Learned estimates of DFT results for possibly hypothetical materials (not first-principles results)

In0.5625Al0.25Ga0.1875As/InPSb (Sb content 31.25%) interface, coherently strained to (001)-oriented In0.25Al0.75Sb by ML-HSE06 with spin–orbit coupling (remark: this method failed a lab check) => valence band step from InP0.6875Sb0.3125 to In0.5625Al0.25Ga0.1875As -0.06 eV
GaAs/AlGaAs (Al content 6.25%) interface, coherently strained to (001)-oriented In0.625Al0.375As by ML-HSE06 with spin–orbit coupling (remark: this method failed a lab check) => valence band step from Al0.0625Ga0.9375As to GaAs 0.04 eV
Hg0.375Cd0.125Mg0.5Te/MgCdTe (Mg content 56.25%) interface, coherently strained to (001)-oriented CdTe by ML-HSE06 with spin–orbit coupling (remark: this method failed a lab check) => valence band step from Mg0.5625Cd0.4375Te to Hg0.375Cd0.125Mg0.5Te 0.25 eV
AlAs0.75P0.125Sb0.125/In0.9375Al0.0625As0.5P0.5 interface, coherently strained to (001)-oriented GaAs0.375P0.625 by ML-HSE06 with spin–orbit coupling (remark: this method failed a lab check) => valence band step from In0.9375Al0.0625As0.5P0.5 to AlAs0.75P0.125Sb0.125 -0.29 eV
Si0.625Ge0.34375Sn0.03125/SiGe (Ge content 6.25%) interface, coherently strained to (001)-oriented Si0.25Ge0.75 by ML-HSE06 with spin–orbit coupling (remark: this method failed a lab check) => valence band step from Si0.9375Ge0.0625 to Si0.625Ge0.34375Sn0.03125 0.15 eV
HgZnS (Hg content 50%)/InAlAs (In content 25%) interface, coherently strained to (001)-oriented InP by ML-HSE06 with spin–orbit coupling (remark: this method failed a lab check) => valence band step from In0.25Al0.75As to Hg0.5Zn0.5S -0.53 eV
ZnCdSe (Zn content 68.75%)/Zn0.3125Cd0.5625Mg0.125Se interface, coherently strained to (001)-oriented InP by ML-HSE06 with spin–orbit coupling (remark: this method failed a lab check) => valence band step from Zn0.3125Cd0.5625Mg0.125Se to Zn0.6875Cd0.3125Se 0.13 eV
InAlAs (In content 56.25%)/In0.0625Al0.9375As0.5625Sb0.4375 interface, coherently strained to (001)-oriented InAs by ML-HSE06 with spin–orbit coupling (remark: this method failed a lab check) => valence band step from In0.0625Al0.9375As0.5625Sb0.4375 to In0.5625Al0.4375As -0.13 eV
Al0.125Ga0.875As0.4375Sb0.5625/InAs on In0.5Al0.5As(001) by ML-HSE06 with spin–orbit coupling (remark: this method failed a lab check) => valence band step from InAs to Al0.125Ga0.875As0.4375Sb0.5625 0.24 eV
AlAsSb (Sb content 62.5%)/AlAsSb (Sb content 93.75%) interface, coherently strained to (001)-oriented InP by ML-HSE06 with spin–orbit coupling (remark: this method failed a lab check) => valence band step from AlAs0.0625Sb0.9375 to AlAs0.375Sb0.625 -0.29 eV
InGaAs (In content 31.25%)/CdSSe (Se content 18.75%) interface, coherently strained to (001)-oriented InP by ML-HSE06 with spin–orbit coupling (remark: this method failed a lab check) => valence band step from CdS0.8125Se0.1875 to In0.3125Ga0.6875As 1.26 eV
Ge/AlGaAs (Al content 81.25%) interface, coherently strained to (001)-oriented GaAs by ML-HSE06 with spin–orbit coupling (remark: this method failed a lab check) => valence band step from Al0.8125Ga0.1875As to Ge 1.11 eV
InGaAs (In content 6.25%)/In0.5625Ga0.4375As0.0625P0.9375 interface, coherently strained to (001)-oriented GaAs by ML-HSE06 with spin–orbit coupling (remark: this method failed a lab check) => valence band step from In0.5625Ga0.4375As0.0625P0.9375 to In0.0625Ga0.9375As 0.42 eV
CdSe/CdSTe (Te content 81.25%) interface, coherently strained to (001)-oriented CdTe by ML-HSE06 with spin–orbit coupling (remark: this method failed a lab check) => valence band step from CdS0.1875Te0.8125 to CdSe -0.36 eV
Al0.125Ga0.875As0.875P0.125/GaAs0.8125P0.1875 on InP(110) by ML-HSE06 with spin–orbit coupling (remark: this method failed a lab check) => valence band step from GaAs0.8125P0.1875 to Al0.125Ga0.875As0.875P0.125 -0.05 eV
AlGaSb (Al content 12.5%)/InAlAs (In content 37.5%) interface, coherently strained to (001)-oriented InP by ML-HSE06 with spin–orbit coupling (remark: this method failed a lab check) => valence band step from In0.375Al0.625As to Al0.125Ga0.875Sb 1.12 eV
InP0.5625Sb0.4375/GaSb on GaSb(001) by ML-HSE06 with spin–orbit coupling (remark: this method failed a lab check) => valence band step from GaSb to InP0.5625Sb0.4375 -0.35 eV
AlGaP (Al content 68.75%)/SiGe (Ge content 50%) interface, coherently strained to (001)-oriented GaAs by ML-HSE06 with spin–orbit coupling (remark: this method failed a lab check) => valence band step from Si0.5Ge0.5 to Al0.6875Ga0.3125P -0.91 eV
Al0.6875Ga0.3125As0.6875P0.3125/In0.8125Ga0.1875As0.875Sb0.125 interface, coherently strained to (001)-oriented GaAs by ML-HSE06 with spin–orbit coupling (remark: this method failed a lab check) => valence band step from In0.8125Ga0.1875As0.875Sb0.125 to Al0.6875Ga0.3125As0.6875P0.3125 -0.95 eV
ZnMgS (Zn content 43.75%)/InGaP (In content 81.25%) interface, coherently strained to (110)-oriented GaAs by ML-HSE06 with spin–orbit coupling (remark: this method failed a lab check) => valence band step from In0.8125Ga0.1875P to Zn0.4375Mg0.5625S -1.75 eV
InSb/Al0.8125Ga0.1875As0.4375P0.5625 interface, coherently strained to (001)-oriented Al0.125Ga0.875P by ML-HSE06 with spin–orbit coupling (remark: this method failed a lab check) => valence band step from Al0.8125Ga0.1875As0.4375P0.5625 to InSb 2.15 eV
In0.5Al0.5As/In0.6875Ga0.3125As on In0.6875Ga0.3125As(001) by ML-HSE06 with spin–orbit coupling (remark: this method failed a lab check) => valence band step from In0.6875Ga0.3125As to In0.5Al0.5As -0.24 eV
InAlP (In content 56.25%)/GaP interface, coherently strained to (001)-oriented GaAs by ML-HSE06 with spin–orbit coupling (remark: this method failed a lab check) => valence band step from GaP to In0.5625Al0.4375P -0.40 eV
AlSb/In0.3125Al0.6875As0.5Sb0.5 interface, coherently strained to (001)-oriented GaSb by ML-HSE06 with spin–orbit coupling (remark: this method failed a lab check) => valence band step from In0.3125Al0.6875As0.5Sb0.5 to AlSb 0.12 eV
InP/AlGaAs (Al content 62.5%) interface, coherently strained to (110)-oriented InP by ML-HSE06 with spin–orbit coupling (remark: this method failed a lab check) => valence band step from Al0.625Ga0.375As to InP -0.26 eV
GaSb/In0.5Al0.375Ga0.125As on InP(001) by ML-HSE06 with spin–orbit coupling (remark: this method failed a lab check) => valence band step from In0.5Al0.375Ga0.125As to GaSb 1.06 eV
In0.375Ga0.625As0.5Sb0.5/In0.625Al0.375As0.5Sb0.5 on AlSb(110) by ML-HSE06 with spin–orbit coupling (remark: this method failed a lab check) => valence band step from In0.625Al0.375As0.5Sb0.5 to In0.375Ga0.625As0.5Sb0.5 0.22 eV
GeSn (Sn content 9.375%)/Si0.84375Ge0.125Sn0.03125 interface, coherently strained to (001)-oriented Si by ML-HSE06 with spin–orbit coupling (remark: this method failed a lab check) => valence band step from Si0.84375Ge0.125Sn0.03125 to Ge0.90625Sn0.09375 1.00 eV
HgCdS (Hg content 18.75%)/Al0.25Ga0.75As0.5P0.5 interface, coherently strained to (001)-oriented GaAs by ML-HSE06 with spin–orbit coupling (remark: this method failed a lab check) => valence band step from Al0.25Ga0.75As0.5P0.5 to Hg0.1875Cd0.8125S -0.89 eV
In0.75Al0.1875Ga0.0625As/InGaAs (In content 68.75%) interface, coherently strained to (001)-oriented InP by ML-HSE06 with spin–orbit coupling (remark: this method failed a lab check) => valence band step from In0.6875Ga0.3125As to In0.75Al0.1875Ga0.0625As -0.08 eV
In0.75Ga0.25As0.5625P0.4375/GaAsSb (Sb content 56.25%) interface, coherently strained to (001)-oriented InP by ML-HSE06 with spin–orbit coupling (remark: this method failed a lab check) => valence band step from GaAs0.4375Sb0.5625 to In0.75Ga0.25As0.5625P0.4375 -0.59 eV
CdS0.4375Se0.3125Te0.25/ZnTe on InP(001) by ML-HSE06 with spin–orbit coupling (remark: this method failed a lab check) => valence band step from ZnTe to CdS0.4375Se0.3125Te0.25 -0.65 eV